Surrogate-model predictions

Compound; Space group; Case; Theory; Remark; Result
theta-Al2O3; -; Ge-Se pair (Ge_Al–Se_O); ML-HSE06; shallow levels aren't counted; ε(+3/+2) − Ev 0.3 eV
tetragonal TiSrO3; -; C-Mn pair (C_O–Mn_Ti); estimated HSE06; shallow levels aren't counted; ε(+3/+2) − Ev 2.1 eV
alpha-quartz SiO2; -; complex of Te at the O position and the vanadium interstitial; ML-estimated HSE06; shallow levels aren't counted; ε(+3/+2) − Ev 0.39 eV
BN; No. 216; Mo-Zr pair (Mo_B–Zr_B); ML-predicted HSE06; shallow levels aren't counted; ε(+4/+3) − Ev 0.37 eV
rhombohedral perovskite AlLaO3; -; Li-Se pair (Li_La–Se_O); surrogate HSE06; shallow levels aren't counted; ε(0/-2) − Ev 1.82 eV
HfO2; Pca21; Re on Hf's site next to Si on Hf's site; ML-estimated HSE06; shallow levels aren't counted; ε(-4/-5) − Ev 5.54 eV
m-ZrO2; -; Fe-Ti pair (Fe_Zr–Ti_Zr); surrogate HSE06; shallow levels aren't counted; ε(+1/0) − Ev 0.87 eV
diamond-cubic Ge; -; Co-Sn pair (Co_Ge–Sn_Ge); surrogate HSE06; shallow levels aren't counted; ε(0/-1) − Ev 0.5 eV